glassy 54.9HfO₂·41.5CaO·3.6Y₂O₃ was studied in ML-r2SCAN+rVV10 (remark: a learned potential made the glass), where its formation energy relative to the pure elements equals -3.59 eV atom⁻¹.